# Output of a DFT surrogate for known or invented materials

We ran ML-r2SCAN+rVV10 on C$_{4}$H$_{10}$Ru$_{2}$O (P2$_{1}$/c, #14) and found that its electron effective mass m* is 4.9 m_e.
When PbRu$_{2}$Ra$_{2}$Cs$_{2}$Cl$_{18}$ (C2/c, #15) is calculated with ML-r2SCAN+rVV10, the estimated VBM–CBM gap is 0.46 eV.